- Cd(0001) on LaScO3(001) (orthorhombic perovskite structure): ML-r²SCAN+rVV10 (remark: this method failed a lab check) W$_{sep}$ 0.7 J m⁻²